Estimates, from a fitted model

# ML-estimated energy gap [eV]; ML-estimated volume per atom V₀ [Å³]; ML-estimated elastic modulus [GPa]; ML-estimated modulus of compression [GPa]
Na0.5GePb1.75O0.06S3.94 is 2.1 24.7 40.3 32.4
Tl2SiHgS4 is 2.2 25.0 27.5 28.7
Rb2Sb2Rh2O7 is 1.7 16.84 66 49.8
Zn0.1Hg0.9Te is 0.15 33.0 38.8 44.1
Li0.8Ca0.2Ge1.94Ga0.06N3 is 3.7 11.81 194 134
CsCuF6Y is 4.0 16.35 52 35.7
PRuO is 1.5 12.04 326 218
Ga0.53In0.47Se is 1.1 25.3 46.8 33.8
Ba0.02Bi4Se13Pb6.98 is 0.25 28.9 55 48.6
Cmcm CsAu2Cl3 is 3.6 30.1 10.5 10.5
K2LiBiS4 is 1.9 26.5 24.5 20.1
Tm2YbAgTe2O9 is 3.2 14.18 112 93
PdNiO2 is 1.4 10.54 158 179
Bi2Te2.55Se0.45 is 0.23 33.1 48.8 37.1
Rb2Ho2FeTe5 is 0.9 34.4 35.1 24.7
CoBiIN2 is 1.2 20.6 63 44.0